# Predictions of a model fitted to DFT for real and hypothetical materials (not calculations)

Calculations on an oxygen vacancy (V_O) in LiCa2Al2Zn2AgO8 (P21/c) with ML-r2SCAN with HSE06 band edges (remark: further charges may be stable) yield a transition level above valence band (0/-1) of 3.53 eV.
Calculations on TiH5P (P4/mmm) with ML-r²SCAN yield a shear modulus of 26.1 GPa.
With ML-r2SCAN+rVV10, we obtain for the (01-12) surface of Sr3DyRhO6 (R-3c) a surface energy of 1.62 J/m2.
Calculations on Pm-3m HoMg(100) on Pm-3m ScF3(110) with ML-r2SCAN+rVV10 with HSE06 band edges (remark: this method failed a lab check; 4f levels left out) yield an electron barrier of 1.26 eV.
Calculations on the KTa0.5Nb0.5O3–YGa0.75Lu0.25O3 heterointerface, coherently strained to (001)-oriented NdGaO3 with an ML model of a dielectric-dependent hybrid+SOC (remark: this method failed a lab check) yield an electron barrier from the first layer into the second of 2.97 eV.
With ML-HSE06, we obtain for C16H20O3S (Cc) an estimated band gap of 4.75 eV.
With ML-r²SCAN, we obtain for YScMn2V2Se8 (P1) a hole mass of 2.66 m_e.
Calculations on a neutral nickel vacancy (V_Ni) in Ni5Pt4 (I4/mmm) (Ni-rich limit) with ML-r²SCAN yield a formation energy of 1.17 eV.
Calculations on K2GdSc7Mn3S16 (P2/m) with ML-HSE06 yield an estimated band gap of 2.19 eV.
Calculations on RbNaSmZn2F9 (P4/mmm) with ML-r²SCAN yield a bulk modulus of 78 GPa.
Calculations on Li2TeSe2S (P4/nmm) with ML-r2SCAN+rVV10 yield a hole mass of 0.241 m_e.
Calculations on LiLa2VO6 (P21/c) with ML-HSE06 yield an electronic permittivity of 4.87.
With ML-RPBE, we obtain for the PdAu (100) surface (P4/mmm) an adsorption energy of C by RPBE of 2.85 eV.
Calculations on Ti2Rh3Y3 (Pmmm) with ML-r²SCAN yield a formation energy of -0.64 eV/atom.
With ML-r2SCAN+rVV10, we obtain for a neutral sulfur vacancy (V_S) in Tl3BS3 (P21/m) (S-rich limit) a formation energy of 2.50 eV.
Calculations on TaO2(100) [P42/mnm] covered by Pt2Si(101) [I4/mmm] with ML-r2SCAN+rVV10 (remark: this method failed a lab check) yield a work of separation of 1.07 J/m².
With ML-r2SCAN+rVV10, we obtain for KPtNpS3 (Cmcm) a bulk modulus of 44.2 GPa.
Calculations on Ag3GaSnO5 (P21/c) with ML-HSE06 yield an estimated band gap of 1.55 eV.
Calculations on CaBeS2 (P3m1) with ML-r2SCAN+rVV10 (remark: without LO-TO splitting) yield a highest zone-center phonon of 557 cm-1.
With ML-HSE06, we obtain for a potassium-on-barium substitution (K_Ba) in Ba5Si2N6 (P212121) (remark: further charges may be stable) a transition level above valence band (+1/0) of 0.08 eV.
Calculations on K2CrNbSi2O8(BiO4) (Cc) with ML-PBE0 yield a static dielectric constant of 13.5.
With ML-r2SCAN+rVV10, we obtain for RbSnTe3 (P-1) an electron effective mass of 0.43 m_e.
Calculations on the MgTa2O6 (001) surface (Pbcn) with ML-r²SCAN yield a surface energy of 1.37 J/m2.
With ML-r²SCAN, we obtain for a Pd3Sn contact to BAs(110) an interface energy of 1.22 J/m².
Calculations on Os7Mn (R-3m) with ML-r²SCAN yield an estimated band gap of 0.00 eV.
With ML-r²SCAN, we obtain for Sc3RuB7 (Cmcm) (remark: without LO-TO splitting) a highest zone-center phonon of 905 cm-1.
With ML-r²SCAN, we obtain for a-Si0.58Y0.21Ta0.21OxNy (N/(N+O) = 0.34) (remark: a learned potential made the glass) a formation energy of -2.39 eV/atom.
Calculations on the Li5MgAlSi (11-20) surface (R3m) with ML-RPBE yield an adsorption energy of H by RPBE of -0.39 eV.
Calculations on the BaMnNpO5 (20-1) surface (C2/c) with ML-r2SCAN+U yield a surface energy of 0.75 J/m2.
Calculations on amorphous Si61Al21Mg18 oxide with ML-r²SCAN (remark: a learned potential made the glass) yield a formation energy of -2.96 eV/atom.
With ML-r²SCAN, we obtain for As4N4 (I-42m) a shear modulus of 6.5 GPa.
Calculations on TaAl2BiS4 (Immm) with ML-r²SCAN yield a bulk modulus of 66 GPa.